ML estimates for materials that may not exist (not first-principles results):

| compound | space group | theory | remark | predicted bandgap [eV] |
|---|---|---|---|---|
| CuCdCr4S8 | F-43m | ML-hybrid DFT (HSE06) | - | 0.0 |
| Ca7Pa4TiF44 | P1, no. 1 | ML-hybrid DFT (HSE06) | - | 3.9 |
| C19H16ClIr | C2 | ML-hybrid DFT (HSE06) | - | 3.4 |
| YBr2Cl | Pm, no. 6 | ML-DD-r²SCANH | - | 6.4 |
| Bi5TiNbWO15 | P-1 | ML-hybrid DFT (HSE06) | - | 3.4 |
| BaRaLuSi2O2S4F3 | P-4m2, no. 115 | ML-hybrid DFT (HSE06) | - | 4.1 |
| Sc2S3 | P-1 | ML-DD-r²SCANH with spin-orbit coupling | - | 2.6 |
| C12H16N4O6S | P21 | ML-hybrid DFT (HSE06) | - | 4.1 |
| FrNaCrO4 | P21/c, no. 14 | ML-hybrid DFT (HSE06) | - | 4.6 |
| NdGeS | Imm2, no. 44 | ML-hybrid DFT (HSE06) | 4f levels left out | 0.0 |
| CsAgUSe3 | Cmcm, no. 63 | ML-G0W0 with spin-orbit coupling | - | 1.6 |
| BiCu2SbS4 | Pm, no. 6 | ML-hybrid DFT (HSE06) | - | 1.3 |
| BaCu4Sb2 | R-3m, no. 166 | ML-hybrid DFT (HSE06) | - | 0.0 |
| Th14Hf7TiSe44 | P1 | ML-hybrid DFT (HSE06) | - | 1.4 |
| CoSiO2I | I4mm, no. 107 | ML-HSE06+D3 | - | 2.6 |
| Mo3Zn3P | Fd-3m, no. 227 | ML-hybrid DFT (HSE06) | - | 0.0 |
| Sc2SiO5 | C2/c, no. 15 | ML-PBE0 | - | 7.2 |
| BaGaGe2As3 | Pnma | ML-hybrid DFT (HSE06) | - | 0.9 |
| B6H8N10 | P21/c | ML-hybrid DFT (HSE06) | - | 5.7 |
| Zn2MnSbO6 | Fddd, no. 70 | ML-hybrid DFT (HSE06) | - | 3.0 |
| RbRhO2 | Fd-3m, no. 227 | ML-hybrid DFT (HSE06) | - | 3.0 |
| K9Rb3TbNd3O12 | Cm, no. 8 | ML-hybrid DFT (HSE06) | 4f levels left out | 3.6 |
| KYHf3CP4 | R-3m, no. 166 | ML-hybrid DFT (HSE06) | - | 0.0 |
| Hg2MgSe3 | Cmc21, no. 36 | ML-DD-RSH-CAM with spin-orbit coupling | - | 1.4 |